However they are worded, all statements below give machine-learned estimates of the named method's results, not calculations or measurements. Some random noise has been added.

With exchange and correlation described by ML-estimated hybrid DFT (HSE06), the binding energy (neutral defects, positive if bound) for the N_Ge-Au_Si associate in zinc-blende GeSi (F4̄3m, cubic, ordered alloy phase) is about 1.96 eV.
Q: What is the ML-estimated hybrid DFT (HSE06) binding energy of the added interstitial for vanadium at an interstitial site attached to a vacancy whose nearest neighbours include three Zn in diamond-cubic Ge (Fd-3m) (remark: all defects neutral)? A: about 2.2 eV.
Turning to the complex formed when the chromium interstitial joins a single GaV defect in silicon, the ML-estimated hybrid DFT (HSE06) incremental binding energy (separate cluster and interstitial minus the combined complex, all neutral) amounts to 2.6 eV.
In the case of Al on Si's site next to interstitial Ni in diamond cubic Si (Fd-3m), the association energy (neutral defects, energy cost of separating the pair) from ML-estimated hybrid DFT (HSE06) is about 1.2 eV.
Within the ML-estimated hybrid DFT (HSE06) approximation, the association energy for neutral pair from neutral constituents (energy released on pairing) for the chromium–bismuth complex (Cr(Si)–Bi(Si)) in zincblende SiGe (ordered mixed crystal) takes the value 1.63 eV.
Estimated complex binding energy for neutral pair from neutral constituents (energy cost of separating the pair) for niobium in an interstitial position next to boron in an interstitial position in diamond cubic Si (ML-estimated hybrid DFT (HSE06)): 1.8 eV.
The value we adopt for the ML-estimated hybrid DFT (HSE06) trap binding energy (last interstitial only, all species neutral, positive if trapped) of a vacant site bordered by one Ga in substitutional positions in diamond-cubic Ge with the sulfur interstitial attached is about 4.1 eV.
Density functional theory with ML-estimated hybrid DFT (HSE06) puts the binding energy E_b (neutral pair from neutral constituents, positive if bound) for an Al_Si-W_i pair in Si (silicon) at 1.5 eV.
The ML-estimated hybrid DFT (HSE06) number for the neutral-interstitial binding energy of interstitial nickel added to a vacancy with two C on neighbouring lattice sites in Si is 3.0 eV.
The ML-estimated hybrid DFT (HSE06) functional places the binding energy (positive if they attract) (between neutral defects) for the rhenium–manganese complex (Re$_{\mathrm{Si}}$–Mn$_{\mathrm{i}}$) in zinc blende SiGe (ordered arrangement of the alloy atoms) at about 2.03 eV.
The entry for a complex of one vacancy and one Be and one Bi on adjoining lattice sites in diamond-cubic Ge (Fd-3m) records the ML-estimated hybrid DFT (HSE06) total association energy (energy released when the vacancy and all dopants come together, all species neutral) as 2.7 eV.
Our ML-estimated hybrid DFT (HSE06) estimate of the pair binding energy for neutral defects (energy cost of separating the pair) for the Ni-Al pair (Ni_i–Al_i) in zinc blende SiGe (modeled as an ordered alloy) is 1.0 eV.
Within the ML-estimated hybrid DFT (HSE06) approximation, the vacancy-dopant cluster binding energy (amount by which the neutral cluster lies below all its isolated neutral parts) for a vacancy with three In and one Ge on neighbouring lattice sites in diamond cubic Si (Fd-3m) takes the value 5.5 eV.
In the case of a defect pair of the Ti interstitial and the Ni interstitial in Ge, the binding energy (positive if they attract) (between neutral defects) from ML-estimated hybrid DFT (HSE06) is 1.2 eV.
